Calculated results with some random noise added

Compound & Symmetry & System & Method & Remark & Result \\
\hline
4H-SiC & - & S on the C sublattice as a nearest neighbour of the Ge_Si substitutional defect & approximate HSE06 & - & energy gain upon Ge_Si(0) + S_C(+1) → Ge_Si–S_C(+1) -0.26 eV \\
monoclinic Ga2O3 & - & 1NN complex of the O vacancy with S substituting for O & approximate HSE06 & - & reaction energy gain for S_O(0) + v_O(0) → S_O–v_O(0) 0.14 eV \\
baddeleyite-type HfO2 & - & Ti on Hf's site next to Zr on Hf's site & approximate HSE06 & - & binding energy (positive if they attract) (between neutral defects) -0.24 eV \\
diamond cubic Si & Fd-3m & C at an interstitial site in the first coordination shell of As substituting for Si & approximate HSE06 & - & E(+1/0) − E_VBM 1.01 eV \\
ZrO2 & - & Al interstitial in the +3 charge state, tetragonal & approximate r2SCAN & 1 of the search's elastic bands or relaxations gave no result, which could hide a lower path; The r2SCAN search in 96 sites also met a path whose top is at only about 2.1 eV & activation energy for migration (within the (0 0 1) plane) 3.5 eV \\
θ-Al2O3 & - & substitutional Hf on the Al site in the first coordination shell of one Hf atom in place of a host Al atom & approximate HSE06 & the host may rearrange around Hf_Al–Hf_Al(-1) & ε(0/-1) − E_V 5.65 eV \\